Surrogate-model predictions

{"compound": "hafnium oxide (HfO2)", "space_group": "No. 29", "system": "Li_Hf-Fe_i", "method": "estimated hybrid DFT (HSE06)", "remark": "shallow levels aren't counted", "(0/1+) level relative to the valence band maximum [eV]": 1.7}
{"compound": "ordered Hf0.5Zr0.5O2", "space_group": "No. 7", "system": "La_Hf-Mg_Zr, modeled as an ordered alloy", "method": "estimated hybrid DFT (HSE06)", "remark": "shallow levels aren't counted", "(1+/2+) level relative to the valence band maximum [eV]": 0.43}
{"compound": "zinc-blende silicon carbide", "system": "Ag_Si-Cu_i", "method": "ML-hybrid DFT (HSE06)", "remark": "shallow levels aren't counted", "(2-/1-) level relative to the valence band maximum [eV]": 1.58}
{"compound": "wurtzite gallium nitride", "system": "In_Ga-V_N", "method": "estimated hybrid DFT (HSE06)", "remark": "shallow levels aren't counted", "(1-/0) level relative to the valence band maximum [eV]": 3.19}